tetragonal HfNb2Si2 (P4/mbm) by ML-revTPSS -> formation energy from the elements -0.78 eV atom⁻¹
tetragonal NiMn3Au2 (P4/mmm) by ML-r²SCAN -> formation energy from the elements -0.28 eV atom⁻¹
monoclinic CsSrScZn2As2Rh3 (Cm) by ML-r²SCAN -> formation energy from the elements -0.71 eV atom⁻¹
monoclinic La2CrRuO6 (P2_1/c) by ML-r²SCAN -> formation energy from the elements -2.77 eV atom⁻¹
tetragonal La15In4Ga (P4/mmm) by ML-r²SCAN -> formation energy from the elements -0.35 eV atom⁻¹
triclinic dilithium molybdate (Li2MoO4) (P-1) by ML-r²SCAN -> formation energy from the elements -2.29 eV atom⁻¹
Zr3InPt3Se4 (Immm) by ML-r²SCAN+rVV10 -> formation energy from the elements -1.10 eV atom⁻¹
tetragonal Ti3WAl2 (P4/mmm) by ML-r²SCAN -> formation energy from the elements -0.31 eV atom⁻¹
FrFeAgBr8 (C2/m) by ML-r²SCAN+U+rVV10 -> formation energy from the elements -0.65 eV atom⁻¹
trigonal Hf36PdGa18P17 (P-3m1) by ML-GGA-PBEsol -> formation energy from the elements -0.90 eV atom⁻¹
monoclinic Ba16HfIn7Pt16 (C2/c) by ML-r²SCAN -> formation energy from the elements -0.84 eV atom⁻¹
trigonal Ti3Tl13Si9S20 (P-3m1) by ML-r²SCAN+rVV10 -> formation energy from the elements -0.70 eV atom⁻¹